Estimates from a network trained on simulations for real and hypothetical materials:

monoclinic Tl2CeAg2S4 (C2/m, No. 12) by ML-r2SCANh => optical dielectric constant 7.75
tetragonal AgZn2AlS4 (I-42m, No. 121) by ML-r2SCAN => static ε_r 8.2
tetragonal Sc10AuP5S4 (P4/mmm, No. 123) by ML-r2SCAN => compression modulus 101 GPa
trigonal Zr3Cu6RhF27 (P3m1, No. 156) by ML-r2SCAN => m_e* 11.3 m_e
Ra2ScFeCu2F14 (P21/m) by ML-HSE06 => optical dielectric constant 2.47
monoclinic Bi2SbPI12 (Cc, No. 9) by ML-r2SCAN+rVV10 => m_e* 1.24 m_e
NbPdZn2 (Fm-3m) by ML-r2SCAN => predicted bandgap energy 0.00 eV
(131) monoclinic Li2ScMn2Zr2N6H surface (Cm, No. 8) by ML-r2SCAN => surface energy 1.14 J m-2
rhombohedral KPrTe2(0001) on hexagonal CdO(10-10) by ML-r2SCAN+rVV10 (remark: this method failed a lab check) => W_sep 0.57 J m-2
amorphous Sn–B–Ga–O (15.2 at.% Sn, 12.9 at.% B, 8.9 at.% Ga and 63 at.% O) by ML-r2SCAN+rVV10 (remark: a learned potential made the glass) => ΔE_form -2.01 eV atom⁻¹
Sc6Co5Zn (Immm) by ML-r2SCAN => heat of formation -0.31 eV atom⁻¹
NiBi (P63/mmc), (11-20) surface by ML-RPBE => CO adsorption energy using the revised PBE functional of Hammer, Hansen and Nørskov -1.40 eV
(11-20) rhombohedral Fe7O9F3 surface (R3, No. 146) by ML-r2SCAN+U => IP 6.80 eV
LaFe2Co2Si2 (R3m), (11-23) surface by ML-r2SCAN => energy of adsorption of OOH (r²SCAN meta-GGA) 1.92 eV
tetragonal Be2SnGeAs4 (I-4, No. 82), Mg incorporated on the Sn sublattice (MgSn), at the chemical potential limit most favorable to the defect by ML-r2SCAN with HSE06 band edges (remark: further charges may be stable) => formation energy with the Fermi level at midgap 0.83 eV
rhombohedral Sr3Cr2S6 (R-3c, No. 167) by ML-HSE06 => predicted bandgap energy 2.30 eV
orthorhombic Sn6H2N6O2 (F222, No. 22) by ML-r2SCAN+rVV10 => effective mass of a hole (m*_h) 1.46 m_e
FePt on AlGaAs2(001) by ML-r2SCAN => energy per unit interface area 1.02 J m-2
NiAs on Ge(110) by ML-r2SCAN => energy per unit interface area 0.76 J m-2
Re(0001) on Sr2TiO4(001) (K2NiF4 structure) by ML-r2SCAN+rVV10 with HSE06 band edges => Schottky barrier Φ_n 0.31 eV
Ag3Sn/β-Ga2O3(001) contact by ML-r2SCAN => energy per unit interface area 1.32 J m-2
Ag2MgSnSe4 (I-42m) by ML-r2SCAN and r2SCAN+rVV10 => optical dielectric constant 7.61
amorphous SiO2/HfO2 with an oxide layer of 75% Yb and 25% Ta by ML-r2SCAN (remark: a learned potential made the glass; this method failed a lab check; the HfO2 is largely crystalline) => V_t shift -0.171 V
amorphous Zn–Sc–O (29.4 at.% Zn, 16.5 at.% Sc and 54.1 at.% O) by ML-r2SCAN with HSE06's shift (remark: a learned potential made the glass; this method failed a lab check) => predicted Tauc gap 3.49 eV
CuIrNbO6 (P42nm) by ML-r2SCAN => m_e* 3.2 m_e
orthorhombic RhAuAl2 (Amm2, No. 38) by ML-r2SCAN => heat of formation -0.70 eV atom⁻¹
monoclinic Cd2NbO3(PO4) (Cm, No. 8) by ML-r2SCAN+U => m_e* 1.36 m_e
trigonal KBaLaTi2ReO9 (P3m1, No. 156) by ML-r2SCAN+U => heat of formation -3.02 eV atom⁻¹
monoclinic BaV2TeO8 (P2_1/c, No. 14), H interstitial defect (H_i) by ML-r2SCAN with HSE06 band edges (remark: further charges may be stable) => trap level E_t − E_v (0/1+) 1.95 eV
triclinic Cs2LiLa3Se6O24 (P1, No. 1) by ML-HSE06 => predicted bandgap energy 5.92 eV
orthorhombic NbFeSn2O8 (Cmmm, No. 65) by ML-HSE06 => predicted bandgap energy 3.23 eV
Fm-3m KF(100) on C2/m AlNbO4(20-1) by ML-r2SCAN+rVV10 with HSE06 band edges => valence band lineup (KF measured from AlNbO4) -2.47 eV